# Predictions of a model fitted to DFT for possibly hypothetical materials (not calculations)

## tetragonal V2LaIn (P4/mmm, tetragonal)
ML-r2SCAN results
formation energy: -0.10 eV/atom

## C9H12N4O (P21)
ML-r2SCAN+rVV10 results
formation energy: -0.11 eV/atom

## orthorhombic Sr2MgSbAs (Cmc21, orthorhombic)
ML-r2SCAN+rVV10 results
formation energy: -1.21 eV/atom

## V5W11 (P1)
ML-r2SCAN results
formation energy: -0.06 eV/atom